Learned estimates of DFT results for materials that may not exist (not calculations).

[ML-DFT (r2SCAN)] Pt4Ag4Ga (C2/m), (111) surface: WF = 4.71 eV
[ML-DFT (r2SCAN)] Hg solute in Ag at 550 K: free energy change per solute atom on segregation from the bulk to grain boundaries = -0.14 eV